Estimates for ideal, clean interfaces

Compound  Functional  Remark  Result
P-3m1 Ta2C(0001) on Im-3m Cr(111)  ML-r2SCAN+rVV10  -  separation work 3.93 J m⁻²
MoSi-terminated trimolybdenum silicide (001)/Cu3Au(111) interface  ML-r2SCAN+rVV10  this method has passed no lab check, and failed one on pairs that react  ideal work of separation (W_sep) 3.47 J m⁻²
TbMg(110) grown on lutetium niobate (010)  ML-r2SCAN+rVV10  this method failed a lab check: work of separation  separation work 1.44 J m⁻²
lutetium(0001) grown on Ti6O(0001)  ML-r2SCAN+rVV10  -  separation work 3.47 J m⁻²
nickel disilicide (110) grown on platinum digermanide (010)  ML-r2SCAN+rVV10  -  separation work 1.89 J m⁻²
aluminum carbide (0001) grown on CuScS2(11-20)  ML-r2SCAN+rVV10  -  separation work 0.99 J m⁻²
hexagonal cobalt(10-11) grown on lithium(100)  ML-r2SCAN+rVV10  -  separation work 2.32 J m⁻²
copper disulfide (100) grown on chromium(100)  ML-r2SCAN+rVV10  -  separation work 4.35 J m⁻²
gold(111) grown on silver indium selenide (110)  ML-r2SCAN+rVV10  this method failed a lab check: work of separation  separation work 0.92 J m⁻²
Pnma IrSi(011) on P63/mmc Re(0001)  ML-r2SCAN+rVV10  -  separation work 4.01 J m⁻²
monoclinic bismuth vanadate (010) grown on Sr3BiN(100)  ML-r2SCAN+rVV10  -  separation work 1.59 J m⁻²
Im-3m V(110) on I4/mmm Ca4Sb2O(001)  ML-r2SCAN+rVV10  this method failed a lab check: work of separation  separation work 1.49 J m⁻²
PtSn2(110) grown on VRh3(110)  ML-r2SCAN+rVV10  -  separation work 3.42 J m⁻²
potassium bismuth sulfide (10-14) grown on iridium triarsenide (100)  ML-r2SCAN+rVV10  -  separation work 0.49 J m⁻²
zinc(0001) grown on LaPt2(100)  ML-r2SCAN+rVV10  -  separation work 2.27 J m⁻²
phosphorus(010) grown on tin monoxide (001)  ML-r2SCAN+rVV10  -  separation work 0.31 J m⁻²